ML-r2SCAN+U gives a neutral O vacancy in Sr4TiCu4NiO10 (Cmcm) (O-rich) an E_form of 2.9 eV.
ML-r2SCAN meta-GGA predicts that a neutral O vacancy in PbGa4O7 (C2/c) (O-rich) has an E_form of 3.9 eV.
ML-r2SCAN meta-GGA predicts that a neutral S vacancy in Ga8Se9S3 (Cmce) (S-rich) has an E_form of 2.2 eV.
ML-r2SCAN meta-GGA gives a neutral N vacancy in La4Zn2N (C2/m) (N-rich) an E_form of 3.5 eV.
ML-r2SCAN meta-GGA predicts that a neutral Al vacancy in BaLaAl3O7 (Cmm2) (Al-rich) has an E_form of 12.1 eV.
ML-r2SCAN meta-GGA gives a neutral N vacancy in ThZrN2 (R-3m) (N-rich) an E_form of 4.1 eV.
ML-r2SCAN meta-GGA gives a neutral S vacancy in LiY2CuS4 (Cmcm) (S-rich) an E_form of 4.1 eV.
ML-r2SCAN meta-GGA predicts that a neutral Ir vacancy in CrNi2Ir (P-3m1) (Ir-rich) has an E_form of 2.1 eV.